Properties predicted by machine learning for known or invented materials.

At the ML-r2SCAN+rVV10 level, the (010) surface of SnNSe (space group P21/c) shows an ionization potential (IP) of 4.8 eV. According to ML-r²SCAN, CaCd(OH)2Cl2 (space group P3m1) has a m_h* of 3.2 m_e. According to ML-r2SCAN+rVV10, Ca1 S2 Sr2(10-14) surface (space group No. 166) has an E_vac − E_F of 2.3 eV. At the ML-r²SCAN level, AgAlOSe (space group Ama2) shows an enthalpy of formation of -1.5 eV/atom. According to ML-r²SCAN, Mn2ZrAl (space group Fm-3m) has a predicted energy gap of 0.0 eV. At the ML-r2SCAN+rVV10 level, Br8 Cd1 Rb6 (space group No. 225) shows a CBM effective mass of 0.5 m_e. According to ML-r²SCAN, Ca1 Cu6 S10 U4 (space group No. 2) has a CBM effective mass of 4 m_e. According to ML-r²SCAN, P1 Sc3 Te3 (space group No. 214) has a shear modulus of 35 GPa. At the ML model of the study of a defect (r2SCAN, against HSE06's band edges) level, the K interstitial (K(i)) in Ba1 O4 Pb3 (space group No. 190) (remark: further charges may be stable) shows an energy of formation of the defect with the Fermi energy at the gap centre, in the growth limit that favours it of 1.5 eV. At the ML-r2SCAN with HSE06 band edges level, a Ti atom occupying a Mg lattice site (Ti(Mg)) in F4 Mg1 Sr1 (space group No. 36) (remark: further charges may be stable) shows a (0/1-) acceptor level above the valence band of 8.3 eV. At the ML-r2SCAN+U level, Ba1 La1 Mn1 O4 (space group No. 62) shows a m_h* of 4 m_e. At the ML-r²SCAN level, Fe1 Ge1 Ru1 Ta1 (space group No. 216) (remark: without LO-TO splitting) shows a top zone-centre optical mode of 244 1/cm.